Neural-network predictions (not calculations)

We ran ML-r²SCAN+U on the neutral Si vacancy in cubic calcium orthosilicate (Fd-3m) (under silicon-rich conditions) and found that its formation energy is 12.16 eV. We ran ML-r²SCAN on C11H11N3O2 (Cc) and found that its static dielectric constant is 4.15. We ran ML-r²SCAN+rVV10 on non-crystalline Sr/Zr/Si-doped Ta2O5 (15 cation % Sr, 5 cation % Zr and 3 cation % Si) (remark: a learned potential made the glass) and found that its density is 7.03 g/cm³. When the interface between Pt(111) and MgO(001) is calculated with ML-r²SCAN+rVV10 (remark: this method failed a lab check), the work of separation is 0.99 J/m². When a (001) slab of monoclinic ReSe2I2 (C2/m) is calculated with ML-r²SCAN+rVV10, the ionization energy is 5.50 eV. We ran ML-r²SCAN on Te and Li on each other's sites in TeLi (P4/mmm) (charge: 0) and found that its energy to exchange two nearby atoms is 2.42 eV. When trigonal Nd2Te3O12 (P-3m1) is calculated with ML-r²SCAN, the bulk modulus is 115 GPa. We ran ML-r²SCAN on hexagonal Zr3NiIrCuAl3 (P-6) and found that its shear modulus is 78 GPa.